Estimated by a model fitted to DFT

[ML-DFT-HSE06] GaN, cobalt in an interstitial position paired with nickel in an interstitial position (remark: shallow levels aren't counted): transition level above valence band (+2/+1) = 1.4 eV
[ML-DFT-r2SCAN] Cu2O [Pn-3m], W_{i} migration, cuprite, 2+ charge state: migration barrier = 1.05 eV
[ML-predicted DFT-HSE06] zinc-blende SiGe [F-43m], Zn on Ge's site next to interstitial O, an ordered alloy: binding energy (positive if they attract) (Fermi level at mid-gap) = 0.07 eV
[ML-predicted DFT-HSE06] alpha-quartz GeO2, magnesium-for-germanium substitution paired with cobalt in an interstitial position (remark: shallow levels aren't counted): transition level above valence band (+2/+1) = 1 eV
[ML-DFT-HSE06] AlN, scandium-for-aluminum substitution paired with lithium in an interstitial position: binding energy (positive if they attract) (Fermi level at mid-gap) = 0.18 eV
[ML-predicted DFT-HSE06] CuAu-I ordered InGaAs2, strontium-for-indium substitution paired with potassium in an interstitial position, ordered alloy structure: binding energy (positive if they attract) (Fermi level at the valence band's top) = 0.39 eV
[ML-predicted DFT-HSE06] 4H-SiC [P6_3mc], fluorine in an interstitial position paired with nitrogen in an interstitial position: binding energy (positive if they attract) (F_i(-1) + N_i(+1) → F_i–N_i(0)) = 1.81 eV
[estimated DFT-r2SCAN] Rh, V_{Rh}-mediated Ca_{Rh} diffusion: migration barrier = 2.01 eV
[estimated DFT-HSE06] 2H-MoS2 [P6_3/mmc], tin-for-molybdenum substitution paired with iron in an interstitial position: binding energy (positive if they attract) (Fermi level at the conduction band's bottom) = 0.91 eV
[surrogate DFT-HSE06] HfZrO4 [Pc], arsenic-for-oxygen substitution paired with a magnesium-for-hafnium substitution, ordered alloy structure (remark: shallow levels aren't counted): transition level above valence band (+5/+3) = 1.27 eV
[surrogate DFT-HSE06] monoclinic HfO2 [P2_1/c], selenium-for-oxygen substitution paired with potassium in an interstitial position (remark: shallow levels aren't counted): transition level above valence band (+1/-1) = 5.35 eV
[surrogate DFT-HSE06] beta-Ga2O3 [C2/m], Sc on Ga's site next to interstitial Li: binding energy (positive if they attract) (Fermi level at the conduction band's bottom) = 0.06 eV